According to ML-DFT (r2SCAN), CaMg₃CdInSn (P6₃/mmc, no. 194) has an E_coh of 2.3 eV per atom.

At the ML-DFT (r2SCAN) level, Y₈Ti₂Al₆GaRh (P-3m1, no. 164) shows an E_coh of 4.5 eV per atom.